Approximate values: calculated results with some random noise added.

According to approximate HSE06, the binding energy (positive if they attract) (Fermi level at the valence band's top) for As(Ga)–Mg(Ga) in zinc blende GaAs equals 0.35 eV.
The short answer is that the approximate HSE06 metastable transition level below conduction band (+1/0) for C on O's site next to Ta on Hf's site in HfZrO4 (Pc, an ordered alloy) is about 2.64 eV.
The value we adopt for the approximate r2SCAN transition level above valence band (-1/-2) of a vacancy of Ca next to interstitial F in CaF2 (Fm-3m) is 2.11 eV.
This section concerns B(Mg)–Li(Mg) in rock salt MgO (remark: at or just beyond a band edge in HSE06), whose transition level below conduction band (-1/-2) in approximate PBE0 is 0.51 eV.
Based on approximate r²SCAN (VASP, relaxed), the shift of the electron barrier for S for Ge in plane 2 (site 5, with 4 Si as neighbours) at a contact of amorphous Ti0.50(Si,Ge)0.50 on Si0.5Ge0.5, wide sample 1 is estimated at about -0.3 eV.
Entry for a bilayer with WS2 on top of ZrS2: approximate r²SCAN+rVV10 with HSE06 band edges electron barrier from the lower sheet into the upper = 1.03 eV.
